Machine-learning estimates.

[ML-r2SCAN meta-GGA] Tl3Ti on amorphous HfO2 (remark: a learned potential made the glass; this method failed a lab check): metal gate effective work function = 3.65 eV
[ML-r2SCAN meta-GGA] largely disordered Ta3Ca on amorphous Al2O3 with 7 O/nm² between them (remark: a learned potential made the glass; this method failed a lab check): metal gate effective work function = 3.21 eV
[ML-r2SCAN meta-GGA] Zn3Ba/Al2O3 (remark: a learned potential made the glass; this method failed a lab check): metal gate effective work function = 3.29 eV
[ML-r2SCAN meta-GGA] CrW/HfO2 (remark: a learned potential made the glass; this method failed a lab check): metal gate effective work function = 3.91 eV
[ML-r2SCAN meta-GGA] crystalline Tl3Mg/ZrO2, with 4.5 interfacial O atoms per nm² (remark: a learned potential made the glass; this method failed a lab check): metal gate effective work function = 4.55 eV
[ML-r2SCAN meta-GGA] largely disordered RuSr/ZrO2 (remark: a learned potential made the glass; this method failed a lab check): metal gate effective work function = 3.50 eV
[ML-r2SCAN meta-GGA] Hf3Ti/Al2O3, with 7 interfacial O atoms per nm² (remark: a learned potential made the glass; this method failed a lab check): metal gate effective work function = 3.45 eV
[ML-r2SCAN meta-GGA] PtSi on amorphous SiO2 (remark: a learned potential made the glass; this method failed a lab check): metal gate effective work function = 4.52 eV
[ML-r2SCAN meta-GGA] Ti3Sr/Al2O3 (remark: a learned potential made the glass; this method failed a lab check): metal gate effective work function = 3.22 eV
[ML-r2SCAN meta-GGA] Ti3Ca on amorphous HfO2 (remark: a learned potential made the glass; this method failed a lab check): metal gate effective work function = 3.25 eV
[ML-r2SCAN meta-GGA] Ag3Pt on amorphous HfO2 with 7 O/nm² between them (remark: a learned potential made the glass; this method failed a lab check): metal gate effective work function = 6.15 eV
[ML-r2SCAN meta-GGA] Sn3Tl/SiO2 (remark: a learned potential made the glass; this method failed a lab check): metal gate effective work function = 3.95 eV
[ML-r2SCAN meta-GGA] crystalline Hf3TaC4/HfO2, with 7 interfacial O atoms per nm² (remark: a learned potential made the glass; this method failed a lab check): metal gate effective work function = 3.66 eV
[ML-r2SCAN meta-GGA] W3Sb/HfO2 (remark: a learned potential made the glass; this method failed a lab check): metal gate effective work function = 4.30 eV
[ML-r2SCAN meta-GGA] crystalline WN/HfO2 (remark: a learned potential made the glass; this method failed a lab check): metal gate effective work function = 4.04 eV
[ML-r2SCAN meta-GGA] Re3Pb/Al2O3 (remark: a learned potential made the glass; this method failed a lab check): metal gate effective work function = 4.45 eV